Source of all values: a machine-learned model estimating the named method's output, not calculations or measurements. Some random noise has been added.

The value we adopt for the estimated HSE06 complex binding energy (sum of the two neutral formation energies minus that of the neutral pair) of the 1NN complex of substitutional Cu on the Si site with Br substituting for Si in Si (Fd-3m) is 2.5 eV.
The short answer is that the estimated HSE06 capture energy (drop in energy on adding one neutral interstitial to the neutral cluster) for the Ag_i defect bound to a dopant-vacancy complex of composition In4V in Si (Fd-3m) is 1.88 eV.
What does estimated r2SCAN give for the dopant segregation energy of Te at a site normally held by Si at the boundary between Si(110) and a film of Ni3Ge (remark: an idealized interface)? -1.5 eV.
In the estimated HSE06 description of Nb substituting for Sn adjacent to the O vacancy in rutile SnO2 (remark: all defects neutral), the defect-pair binding energy is about -0.61 eV.
The binding energy of the added interstitial that estimated HSE06 assigns to Ge (Fd-3m) containing interstitial C attached to a vacant site bordered by one Te in substitutional positions (remark: all defects neutral) is 3.4 eV.
In the case of a film of Be(0001) on aluminium diboride-type YB2(10-11) with 6.3e14 H atoms per square centimetre at the interface (remark: this method has passed no lab check, and failed one on pairs that react), the work of separation from estimated r2SCAN+rVV10 is 1.0 J/m2.
Estimated r2SCAN dopant segregation energy (best interface site relative to the semiconductor interior, negative if the interface is preferred) for the Al-on-Si substitution at the buried interface of amorphous HfSiO4-covered Si(001) (remark: an idealized interface; a learned potential made the glass): about -0.8 eV.
For a system consisting of SiGe (F-43m) containing N at an interstitial site and Au on the Ge sublattice as nearest neighbours (remark: all defects neutral), the estimated HSE06 defect-defect binding energy is 0.92 eV.
Estimated relaxed adhesion energy (work per area to split the interface, minimized over which surface keeps the impurity) for the interface between Nb(110) and Mo2C(111) (ζ-Fe2N structure) containing a sheet density of 6.1e14 Ti atoms per cm² (remark: not checked against measurements) (estimated r2SCAN): 3.96 J/m2.
Density functional theory with estimated r2SCAN puts the relaxed work of separation (impurity left on the energetically preferred surface) for Ir(111) in contact with O-ended delafossite-type PtCoO2(0001) across an interface containing 4.2 atoms/nm² of H (remark: not checked against measurements) at about 1.31 J/m².
In the case of RuAl(110) on HfO2(210) (polar orthorhombic hafnia structure) with N at a dose of 4.4e14 cm^-2 between them (remark: not checked against measurements), the separation energy per unit area (after relaxation, impurity kept on the side that minimizes the energy) from estimated r2SCAN is about 1.28 J/m².
In the case of the Pt(001)/ZrO2(001) (tetragonal zirconia structure) interface after the addition of an amount of S equivalent to 1.12 ML (remark: this method failed a lab check: a work of adhesion's change between two substrates), the work of separation (relaxed separated slabs minus the joined interface, per unit area, with the impurity on its preferred side) from estimated r2SCAN+rVV10 is about 0.31 J/m2.
Our estimated HSE06 estimate of the neutral-state binding energy for the first-neighbour pair formed by Hf occupying one Ge site and a single Fe interstitial in germanium is 1.1 eV.
For Pd(111)/RuO2(110) (rutile structure) with 1/2 ML of C between film and substrate (remark: not checked against measurements), the impurity-modified work of separation at the estimated r2SCAN level of theory is about 2.0 J/m².
Question: For silicon containing Mn at a site normally held by Si and the Zr-on-Si substitution as nearest neighbours, what is the pair dissociation energy (energy needed to split the neutral pair into isolated neutral defects) in estimated HSE06? Answer: about 1.9 eV.
The estimated r2SCAN prediction for the segregation energy (best interface site versus semiconductor bulk, negative values favour pile-up) of ScPt3 on Si(001) with the Ga-on-Si substitution at the interface (remark: an idealized interface) is -1.50 eV.
The estimated r2SCAN prediction for the best-site segregation energy of the Ag interstitial placed at the TiCu2Al-on-Si(111) interface (remark: an idealized interface) is -2.1 eV.
